| Crystal | Space group | Theory | Result |
|---|---|---|---|
| RbNaSiF6 | Cm | ML-r2SCAN | electronic permittivity 1.86 |
| LaZrF<sub>7</sub> | P2<sub>1</sub> | ML-r2SCAN | electronic permittivity 2.21 |
| Sc<sub>6</sub>Bi<sub>12</sub>Mo<sub>4</sub>C<sub>6</sub>O<sub>51</sub> | P2<sub>1</sub>/c | ML-HSE06 | electronic permittivity 4.52 |
| Mg<sub>2</sub>BeCd<sub>7</sub>Te<sub>10</sub> | R3 | ML-r²SCAN and r²SCAN+rVV10 | electronic permittivity 6.83 |
| BiGaS<sub>3</sub> | P-1 | ML-HSE06 | electronic permittivity 7.04 |
| MgGa4NiO8 | P-3m1 | ML-r2SCAN | electronic permittivity 3.90 |
| CuMg<sub>2</sub>AlS<sub>4</sub> | I-42m | ML-r2SCAN | electronic permittivity by r2SCAN 4.78 |
| Cs<sub>2</sub>SrZn<sub>2</sub>In<sub>2</sub>I<sub>10</sub> | P2<sub>1</sub>/m | ML-HSE06 | electronic permittivity 4.00 |